In place of calculations or measurements, all entries below give a machine-learned model's estimate of what the named method would yield. Some random noise has been added.

Our ML-estimated r2SCAN+rVV10 estimate of the interfacial work of separation for the W(110)/ZrC(001) stack with O at 13.6 atoms per nm² between the layers (remark: this method has passed no lab check, and failed one on pairs that react) is 1.3 J/m².
Note on a layer of TiN(001) on a substrate of Ti-terminated Ti3SiC2(0001) with C at 2.1 atoms per nm² sandwiched between them (remark: not checked against measurements): interfacial work of separation (both surfaces relaxed, impurity retained by the one that binds it more strongly) with ML-estimated r2SCAN is about 2.3 J/m².
ML-estimated r2SCAN+rVV10 puts the impurity-modified work of separation for an overlayer of Ir(001) on IrO2(101) with an amount of C equivalent to 0.85 ML at the buried interface (remark: this method has passed no lab check, and failed one on pairs that react) at 2.9 J/m².
Within the ML-estimated r2SCAN approximation, the separation energy per unit area (after relaxation, impurity kept on the side that minimizes the energy) for the Cu3Au(111)-on-VB(101) interface carrying S at a coverage of 0.42 ML (remark: not checked against measurements) takes the value 0.46 J/m².
Estimated work of separation after relaxation for the Au(001)/MoB2(10-14) boundary decorated with a sheet density of 5.7e14 O atoms per cm² (remark: not checked against measurements) (ML-estimated r2SCAN): about 0.6 J/m².
ML-estimated r2SCAN+rVV10 | Cu(001) bonded to TiSi-terminated Ti5Si3(10-11) with 4.1e14 atoms/cm² of O in between (remark: this method has passed no lab check, and failed one on pairs that react) | relaxed work of separation | about 2.32 J/m²
The predicted relaxed work of adhesion for W(110) on quartz-type SiO2(0001) with a sheet density of 7.3e14 Cl atoms per cm² between them (remark: not checked against measurements), using ML-estimated r2SCAN, is 0.0 J/m².
As for the Ag(111)/NiGe(111) junction incorporating 4.9 atoms of Cl per square nanometre (remark: this method has passed no lab check, and failed one on pairs that react), the interfacial work of separation (both surfaces relaxed, impurity retained by the one that binds it more strongly) with ML-estimated r2SCAN+rVV10 comes out at 0.4 J/m².
Applied to a layer of Ir(001) on a substrate of RuO2(110) with C impurities at 6.4e14 cm⁻² sandwiched between them (remark: this method has passed no lab check, and failed one on pairs that react), ML-estimated r2SCAN+rVV10 gives the impurity-modified work of separation as 1.8 J/m².
With exchange and correlation described by ML-estimated r2SCAN+rVV10, the relaxed work of separation (impurity left on the energetically preferred surface) for Au(001)/Al-terminated Nb2AlC(0001) with Cl at a dose of 3.0e14 cm^-2 between film and substrate (remark: this method has passed no lab check, and failed one on pairs that react) is 2.5 J/m².
The ML-estimated r2SCAN value of the film-substrate work of separation (including relaxation, with the impurity remaining on the surface where it is more stable) for Sb(0001) on TaN-terminated ε-TaN-type TaN(11-21) with Mn at 1.22 monolayer coverage between them (remark: not checked against measurements) is 2.51 J/m².
The ML-estimated r2SCAN prediction for the work of separation of an interface holding S at an areal density of 9.2 nm^-2 between CuPd(110) and YF3(001) (remark: not checked against measurements) is 0.3 J/m².
